Neural-network predictions for real and hypothetical materials (not simulated directly)

[ML-r²SCAN] a-Al16.1Nb10.3Hf7.9O65.7 (remark: a learned potential made the glass): static relative permittivity = 15.0
[ML-r²SCAN] amorphous Si80La20 oxynitride with 81% N (remark: a learned potential made the glass): static relative permittivity = 12.4
[ML-r²SCAN] a-Si31.9B2.4O62.4N3.3 (remark: a learned potential made the glass): static relative permittivity = 3.92
[ML-r²SCAN] a-Sc21.3Al14.8Zn4.9O59 (remark: a learned potential made the glass): static relative permittivity = 15.0
[ML-r²SCAN] amorphous Si41Sr22Al21La16 oxide (remark: a learned potential made the glass): static relative permittivity = 10.0
[ML-r²SCAN] amorphous palladium-boron-nitrogen-hydrogen (15 at.% Pd, 18 at.% B, 35 at.% N and 32 at.% H, mass density 1.950 g cm⁻³) (remark: a learned potential made the glass): static relative permittivity = 8.4
[ML-r²SCAN] a-Bi27.2Nb5.2Ge3Al1.9O62.7 (remark: a learned potential made the glass): static relative permittivity = 25.9
[ML-r²SCAN] amorphous Fe51Ge32W10Si7 oxide (remark: a learned potential made the glass): static relative permittivity = 9.6